ZnO/Al₀.₆₈₇₅Ga₀.₃₁₂₅N heterostructure grown on AlN(0001)
functional: ML-HSE06 with spin–orbit coupling
remark: this method failed a lab check
VBO (ZnO − Al₀.₆₈₇₅Ga₀.₃₁₂₅N): 0.70 eV

Si₀.₀₃₁₂₅Ge₀.₉₆₈₇₅/Si₀.₇₁₈₇₅Ge₀.₁₈₇₅Sn₀.₀₉₃₇₅ heterostructure grown on GaAs(001)
functional: ML-HSE06 with spin–orbit coupling
remark: this method failed a lab check
VBO (Si₀.₀₃₁₂₅Ge₀.₉₆₈₇₅ − Si₀.₇₁₈₇₅Ge₀.₁₈₇₅Sn₀.₀₉₃₇₅): 0.38 eV

GaAs0.5Sb0.5/Hg0.25Zn0.75S0.0625Se0.9375 on InP(001)
functional: ML-HSE06 with spin–orbit coupling
remark: this method failed a lab check
VBO (GaAs₀.₅Sb₀.₅ − Hg₀.₂₅Zn₀.₇₅S₀.₀₆₂₅Se₀.₉₃₇₅): 0.96 eV

InP/In0.25Ga0.75As0.75Sb0.25 on InAs(110)
functional: ML-HSE06 with spin–orbit coupling
remark: this method failed a lab check
VBO (InP − In₀.₂₅Ga₀.₇₅As₀.₇₅Sb₀.₂₅): -0.63 eV

In₀.₁₂₅Ga₀.₈₇₅As₀.₆₂₅P₀.₃₇₅/Al₀.₈₇₅Ga₀.₁₂₅As heterostructure grown on GaAs(001)
functional: ML-HSE06 with spin–orbit coupling
remark: this method failed a lab check
VBO (In₀.₁₂₅Ga₀.₈₇₅As₀.₆₂₅P₀.₃₇₅ − Al₀.₈₇₅Ga₀.₁₂₅As): 0.37 eV

Ge/Si0.96875Ge0.03125 on Si0.78125Ge0.21875(001)
functional: ML-HSE06 with spin–orbit coupling
remark: this method failed a lab check
VBO (Ge − Si₀.₉₆₈₇₅Ge₀.₀₃₁₂₅): 0.93 eV

In₀.₈₇₅Ga₀.₁₂₅As/Al₀.₀₆₂₅Ga₀.₉₃₇₅As₀.₆₂₅P₀.₃₇₅ heterostructure grown on InP(001)
functional: ML-HSE06 with spin–orbit coupling
remark: this method failed a lab check
VBO (In₀.₈₇₅Ga₀.₁₂₅As − Al₀.₀₆₂₅Ga₀.₉₃₇₅As₀.₆₂₅P₀.₃₇₅): 0.05 eV

In₀.₁₂₅Al₀.₈₇₅P/In₀.₃₁₂₅Al₀.₆₈₇₅As₀.₁₂₅P₀.₈₇₅ heterostructure grown on AlAs₀.₁₈₇₅P₀.₈₁₂₅(110)
functional: ML-HSE06 with spin–orbit coupling
remark: this method failed a lab check
VBO (In₀.₁₂₅Al₀.₈₇₅P − In₀.₃₁₂₅Al₀.₆₈₇₅As₀.₁₂₅P₀.₈₇₅): -0.33 eV

In₀.₁₂₅Al₀.₂₅Ga₀.₆₂₅P₀.₁₂₅Sb₀.₈₇₅/In₀.₀₆₂₅Ga₀.₉₃₇₅Sb heterostructure grown on In₀.₆Ga₀.₄As(001)
functional: ML-HSE06 with spin–orbit coupling
remark: this method failed a lab check
VBO (In₀.₁₂₅Al₀.₂₅Ga₀.₆₂₅P₀.₁₂₅Sb₀.₈₇₅ − In₀.₀₆₂₅Ga₀.₉₃₇₅Sb): -0.23 eV

In₀.₇₅Ga₀.₂₅As₀.₈₇₅Sb₀.₁₂₅/In₀.₂₅Al₀.₂₅Ga₀.₅As₀.₂₅Sb₀.₇₅ heterostructure grown on GaSb(001)
functional: ML-HSE06 with spin–orbit coupling
remark: this method failed a lab check
VBO (In₀.₇₅Ga₀.₂₅As₀.₈₇₅Sb₀.₁₂₅ − In₀.₂₅Al₀.₂₅Ga₀.₅As₀.₂₅Sb₀.₇₅): -0.22 eV

In₀.₂₅Ga₀.₇₅As₀.₃₁₂₅Sb₀.₆₈₇₅/In₀.₂₅Al₀.₅₆₂₅Ga₀.₁₈₇₅As₀.₅₆₂₅Sb₀.₄₃₇₅ heterostructure grown on Zn₀.₃₇₅Cd₀.₆₂₅Se(001)
functional: ML-HSE06 with spin–orbit coupling
remark: this method failed a lab check
VBO (In₀.₂₅Ga₀.₇₅As₀.₃₁₂₅Sb₀.₆₈₇₅ − In₀.₂₅Al₀.₅₆₂₅Ga₀.₁₈₇₅As₀.₅₆₂₅Sb₀.₄₃₇₅): 0.53 eV

In0.125Al0.875As0.5P0.5/AlAs on Sn(110)
functional: ML-HSE06 with spin–orbit coupling
remark: this method failed a lab check
VBO (In₀.₁₂₅Al₀.₈₇₅As₀.₅P₀.₅ − AlAs): -0.07 eV